Estimates for ideal, clean interfaces

According to ML-estimated r2SCAN+rVV10, PdTe (10-10) [P63/mmc] grown on Bi4Se3 (0001) [R-3m] has a work of separation of 0.4 J/m².
According to ML-estimated r2SCAN+rVV10, a Pt (001)/Hf-terminated HfB2 (0001) stack (remark: this method has passed no lab check, and failed one on pairs that react) has a work of separation of 7 J/m².
According to ML-estimated r2SCAN+rVV10, ZrW2 (110) [Fd-3m] grown on Y2MoO6 (010) [C2/c] (remark: this method failed a lab check: work of separation) has a work of separation of 2.9 J/m².
According to ML-estimated r2SCAN+rVV10, ThO2 (111) [Fm-3m] grown on BaAgP (0001) [P63/mmc] has a work of separation of 0.4 J/m².